Approximate values from a learned model for known or invented materials.

With ML-r2SCAN meta-GGA, we obtain for Y2Zr3C4 [C2/m, No. 12] a bulk modulus K of 141 GPa. Calculations on Sc4Cu6Pd5RhAu4 [R-3m, No. 166] with ML-r2SCAN meta-GGA yield a bulk modulus K of 149 GPa.